Learned estimates of DFT results for possibly hypothetical materials (not calculations).

## CaRhZnGa₂ in No. 123
ML-r2SCAN results
density: 5.6 g/cm³

## Ni₉Pt₂In in No. 123
ML-r2SCAN results
reflectance (633 nm): 69 %

## Na3MoO4F in Fmmm
ML-r2SCAN + spin-orbit coupling results
conduction spin splitting coefficient α: 0.000 eV Å

## PdRh₂P₄ in No. 139
ML-r2SCAN results
wavelength (dip in reflectance): 535 nm